This document contains no calculations or measurements, only machine-learned estimates of what each named method would give. Some random noise has been added.

Turning to an interstitial Mn atom placed at the amorphous CaO-on-Si(001) interface (remark: an idealized interface; a learned potential made the glass), the estimated r2SCAN dopant segregation energy (positive if the dopant prefers the semiconductor interior to every interface site) amounts to -0.24 eV.
The interfacial work of separation (both surfaces relaxed, impurity retained by the one that binds it more strongly) obtained with estimated r2SCAN for an interface holding 3.4e14 C atoms per square centimetre between Pb(111) and CaMoO4(112) (scheelite structure) (remark: not checked against measurements) is 0.2 J/m².
In the estimated r2SCAN description of the W interstitial where amorphous Al2O3 meets Si(001) (remark: an idealized interface; a learned potential made the glass), the segregation energy per atom (most stable interface position minus a position inside the semiconductor) is 0.1 eV.
Question: For germanium containing a single Ni interstitial attached to a complex of one vacancy and one As on adjoining lattice sites (remark: all defects neutral), what is the interstitial-to-cluster binding energy in estimated HSE06? Answer: 3.2 eV.
Estimated HSE06 puts the binding energy (drop in energy from two distant neutral defects to one neutral pair) for one Ti atom in an interstitial position adjacent to the Be-on-Al substitution in LaAlO3 at 6.31 eV.
Evaluating the trap binding energy (last interstitial only, all species neutral, positive if trapped) for the S4V cluster in silicon after capturing the Ta interstitial with estimated HSE06 gives 0.7 eV.
